Learned estimates of DFT results for real and hypothetical materials (not calculations):

Compound & Space group & System & Theory & Remark & Result \\
\hline
Be2SnGeAs4 & I-4, No. 82 & Li substitutional on Be & ML-hybrid DFT (HSE06) & further charges may be stable & (0/-) CTL above the VBM 0.03 eV \\
BaGeO3 & C2/c & As on Ge's site & ML-r2SCAN with HSE06 band edges & further charges may be stable & (0/-) CTL above the VBM 3.66 eV \\
In0.125Al0.8125Ga0.0625N/Al0.9375In0.0625N heterostructure, coherently strained to (0001)-oriented AlN & - & - & ML-HSE06 + SOC & this method failed a lab check & valence band lineup (In0.125Al0.8125Ga0.0625N measured from In0.0625Al0.9375N) 0.24 eV \\
CaS & Fm-3m, No. 225 & N substitutional on S & ML-r2SCAN+rVV10 with HSE06 band edges & further charges may be stable & (+/0) CTL above the VBM 0.58 eV \\
LiHg2GaSe4 & Pna21, No. 33 & - & ML-r2SCANh & - & clamped-ion dielectric permittivity ε(∞) 6.84 \\
melt-quenched amorphous Si–La–O–N (27.9 at.% Si, 8.3 at.% La, 54.9 at.% O and 8.9 at.% N) & - & - & ML-DFT (r2SCAN) & a learned potential made the glass & estimated band gap Eg including band-tail states 3.68 eV \\
GaN (0001)/Pt5Ga3 interface & - & - & ML-DFT (r2SCAN) & - & interface energy per unit area 1.10 J/m2 \\
LiCeB12 & Pmmm & neutral B vacancy, B-rich & ML-DFT (r2SCAN) & - & E_f 2.85 eV \\
Ca6Bi2S9 & P-31m, No. 162 & - & ML-r2SCAN+rVV10 & - & conduction-band effective mass 0.50 mₑ \\
Sr20La7O26 & Fm-3m & - & ML-DFT (PBEsol) & - & E_f -2.80 eV per atom \\
Ti2RuAl3 & P63/mmc, No. 194 & - & ML-DFT (r2SCAN) & - & modulus of rigidity (G) 90 GPa \\
monolayer arsenene on TaSe2 & - & - & ML-r2SCAN+rVV10 with HSE06 band edges & this method failed a lab check & n-SBH 1.68 eV \\
RaLaAuTeSe2 & Cmcm, No. 63 & Te vacancy, in the growth environment that most promotes this defect & ML-r2SCAN+rVV10 with HSE06 band edges & further charges may be stable & formation energy with the Fermi level at midgap 1.89 eV \\
TbCoGa3(100) surface & Pnma, No. 62 & - & ML-DFT (r2SCAN) & - & surface energy γ 1.41 J/m2 \\
C11H7Cl3N2Nb & P-1, No. 2 & - & ML-r2SCAN+rVV10 & - & conduction-band effective mass 7.1 mₑ \\
melt-quenched amorphous AsSbTeS (atomic ratio As:Sb:Te:S = 17:17:22:44) & - & - & ML-hybrid DFT (HSE06) & a learned potential made the glass & estimated Eg excluding tail states 1.79 eV \\
InGa2AlO6 & R3m, No. 160 & - & ML-DFT (r2SCAN) & - & hole effective mass mp* 3.06 mₑ \\
Tb4Te3 (01-15) (R-3m) covered by NbC (100) (Fm-3m) & - & - & ML-r2SCAN+rVV10 & this method failed a lab check & ideal work of separation 1.71 J/m2 \\
melt-quenched amorphous GeSiSe (atomic ratio Ge:Si:Se = 9:26:65) & - & - & ML-r2SCAN+rVV10 & a learned potential made the glass & Young's modulus E 13.8 GPa \\
amorphous Al45Fe39Ca16 oxide & - & - & ML-r2SCAN+rVV10 & a learned potential made the glass & mass density ρm 3.76 g/cm³ \\
Tb2PdAg & Fm-3m, No. 225 & Tb–Pd antisite pair, charge: 0 & ML-DFT (r2SCAN) & - & swap energy ΔE_swap for two nearby atoms 2.10 eV \\
ZnSe0.125Te0.875/InAs on AlAs(001) & - & - & ML-HSE06 + SOC & this method failed a lab check & conduction band lineup (InAs measured from ZnSe0.125Te0.875) -1.26 eV \\
BaZnSn3 & I4mm & - & ML-DFT (r2SCAN) & - & modulus of rigidity (G) 16.4 GPa \\
C17H16N2S(010) surface & P-1, No. 2 & - & ML-DFT (r2SCAN) & - & VBM depth below vacuum 4.94 eV \\
Ti2Ru3Ga & P63/mmc & - & ML-DFT (r2SCAN) & - & Drude plasma energy ħΩ_p 3.46 eV \\
CaLa2InC & P4/mmm, No. 123 & - & ML-DFT (r2SCAN) & - & Drude plasma energy ħΩ_p 2.92 eV \\
Ba5AuN(110) surface & C2/c, No. 15 & - & ML-DFT (r2SCAN) & - & vacuum work function 2.32 eV \\
YLa2O4F & P4/mmm & - & ML-DFT (r2SCAN) & - & conduction-band effective mass 0.78 mₑ \\
BL TaS2Cl2 & - & - & ML-r2SCAN+rVV10 & this method failed a lab check & W_sep 0.228 J/m2 \\
VS2–1L PdS2 interface & - & - & ML-r2SCAN+rVV10 & - & work of separation without relaxation 0.31 J/m2 \\
FrCs12Br10Cl & P2/c, No. 13 & - & ML-r2SCAN+rVV10 & - & hole effective mass mp* 3.01 mₑ \\
SrTiO3 (100) (Pm-3m)/InP (100) (F-43m) heterointerface, coincidence cell 2 & - & - & ML-r2SCAN+rVV10 with HSE06 band edges & - & valence band lineup (SrTiO3 measured from InP) -1.99 eV \\